Surrogate-model predictions

| compound | system | method | result |
|---|---|---|---|
| monoclinic HfO2 | substitutional Nb on the Hf site in the first coordination shell of one Ti atom in place of a host Hf atom | surrogate HSE06 | binding energy (positive if they attract) (Fermi level at the conduction band's bottom) -0.35 eV |
| wurtzite GaN | complex of an extra, interstitial Li atom and an extra, interstitial N atom | surrogate HSE06 | binding energy evaluated at the conduction band's bottom 1.4 eV |
| 4H-SiC | one P atom in place of a host Si atom directly beside substitutional Mg on the C site | estimated HSE06 | charge-conserving binding energy for Mg_C(0) + P_Si(+1) → Mg_C–P_Si(+1) 1.31 eV |
| diamond cubic Si | Ag replacing a Si atom paired with Ag in place of one Si atom | ML-estimated HSE06 | binding energy when E_F lies at mid-gap 1.71 eV |
| θ-Al2O3 | Si-on-O substitution immediately neighbouring an extra Co atom between lattice sites | ML-estimated HSE06 | charge-neutral pair binding energy 3.09 eV |